Machine-learning estimates, not calculations

The As interstitial with charge -1 in ZnO (space group P63mc) (wurtzite) was studied in ML-estimated r2SCAN, where its migration barrier equals 1.07 eV. Interstitial Lu diffusion in SiGe (space group F-43m) (ordered zinc-blende, charge +1) was studied in ML-estimated r2SCAN, where its migration enthalpy equals 1.8 eV. Within ML-predicted r²SCAN, interstitial vanadium diffusion in α-quartz SiO2 (q = +3) is found to have a migration barrier of 0.55 eV. Within surrogate r2SCAN, the interstitial Pd atom [0] in HfO2 (space group P21/c) (monoclinic) is found to have a kinetic barrier to long-range diffusion of 2.37 eV. Within surrogate r2SCAN, migration of interstitial platinum in SnO (space group P4/nmm) (tetragonal, charge 0) is found to have a diffusion barrier of 0.94 eV. Within ML-HSE06, N_As + V_As complex, q = -1 in AlAs (zinc-blende) is found to have a hopping barrier for long-range diffusion of 2.61 eV. Within estimated HSE06, interstitial vanadium diffusion in CaF2 (space group No. 225) (fluorite-type, charge state +1) is found to have a migration barrier of 1.67 eV. Diffusing Ni interstitials in the +2 charge state in bulk 2H-MoS2 was studied in ML-estimated HSE06, where its migration barrier equals 1.01 eV. Within ML-r2SCAN, W in interstitial configuration [+3] in TiO2 (space group I41/amd) (anatase) is found to have a migration barrier of 1.87 eV. Hf in interstitial configuration carrying total charge +4 in Si2N2O (space group Cmc21) (orthorhombic) was studied in ML-predicted r2SCAN, where its migration barrier equals 1.57 eV. Within ML-r2SCAN, the +2 state of Ca_C–V_C pair in C (diamond-cubic) is found to have a rate-limiting migration barrier of 8.26 eV. Within ML-estimated HSE06, Zr on the C site paired with a C vacancy in charge state +1 in 4H-SiC is found to have a migration enthalpy of 4.61 eV. The Se_Ge–V_Ge complex, q = -1 in Ge (space group Fd-3m) (diamond-cubic) was studied in surrogate r2SCAN, where its long-range migration barrier equals 1.1 eV. The -1 state of interstitial Br atoms in La2O3 (hexagonal) was studied in ML-predicted HSE06, where its migration barrier equals 0.92 eV. Within ML-predicted r2SCAN, Ru atom at an interstitial site [0] in ZrO2 (tetragonal) is found to have a migration barrier of 1.79 eV. Within ML-HSE06, P on interstitial sites [-1] in In2O3 (space group Ia-3) (bixbyite) is found to have an energy barrier for diffusion (excluding formation) of 1.66 eV. The +1 state of P_Zn–V_Zn pair in ZnSe (zinc-blende) was studied in ML-r2SCAN, where its migration energy equals 2.23 eV. Within ML-estimated HSE06, migration of interstitial In in LiTaO3 (space group R3c) (rhombohedral, charge +1) is found to have a kinetic barrier to long-range diffusion of 1.2 eV. The +4 state of Mo interstitial in InP (space group F-43m) (zinc-blende) was studied in ML-estimated r2SCAN, where its energy barrier for diffusion (excluding formation) equals 1.76 eV. Within estimated r2SCAN, P migration by the interstitial mechanism in HfSiO4 (space group I41/amd) (zircon-type, charge +3) is found to have a diffusion barrier of 1.77 eV. Br on interstitial sites in charge state -1 in ZrSiO4 (space group I41/amd) (zircon-type) was studied in estimated r2SCAN, where its migration barrier equals 0.15 eV. Within ML-HSE06, the +3 state of the Co interstitial in YF3 (orthorhombic) is found to have a hopping barrier for long-range diffusion of 2.02 eV. Within ML-estimated r2SCAN, Pd_N + V_N complex in WC-type TaN is found to have a migration barrier of 4.82 eV. Pt_int carrying total charge 0 in YOF (rhombohedral) was studied in ML-predicted HSE06, where its activation energy for migration equals 1.52 eV. Pd migration by the interstitial mechanism in GaSb (space group F-43m) (zinc-blende, charge +1) was studied in ML-HSE06, where its long-range migration barrier equals 0.24 eV. Co on interstitial sites carrying total charge +3 in quartz-type GeO2 was studied in ML-estimated HSE06, where its migration energy equals 0.42 eV. Within ML-r2SCAN, Cr substituting Au and migrating via a Au vacancy in fcc Au is found to have a kinetic barrier to long-range diffusion of 0.63 eV. Within ML-estimated r2SCAN, the interstitial Zn atom with charge +1 in Si (space group Fd-3m) (diamond-cubic) is found to have a rate-limiting migration barrier of 0.38 eV. Lu_Si with a neighbouring V_Si in NiSi (orthorhombic) was studied in ML-estimated r2SCAN, where its hopping barrier for long-range diffusion equals 2.03 eV. P_O with a neighbouring V_O carrying total charge +1 in Al2O3 (space group R-3c) (corundum) was studied in ML-estimated HSE06, where its migration barrier equals 3.02 eV. Pd migration by the vacancy mechanism in TiN (space group Fm-3m) (rock-salt, on N's site, paired with a vacancy of N) was studied in ML-estimated r2SCAN, where its activation energy for migration equals 3.35 eV. Within estimated r2SCAN, interstitially diffusing He carrying total charge +2 in rock-salt MgO is found to have a diffusion barrier of 1.01 eV.